Output of a DFT surrogate for possibly hypothetical materials:

C4H14B5NO11 (Pmc21, no. 26) by ML-r2SCAN+rVV10 -> κ_L,min 1.50 W/m-K
Sc8Ru2Ga (Imm2, no. 44) by ML-r2SCAN (remark: probably metallic, and in good metals electrons carry most of the heat) -> κ_L,min 0.759 W/m-K
Ru7Bi4O4 (C2/m, no. 12) by ML-r2SCAN (remark: probably metallic, and in good metals electrons carry most of the heat) -> κ_L,min 0.600 W/m-K
La3Ru8B6 (Fmmm) by ML-r2SCAN (remark: probably metallic, and in good metals electrons carry most of the heat) -> κ_L,min 1.10 W/m-K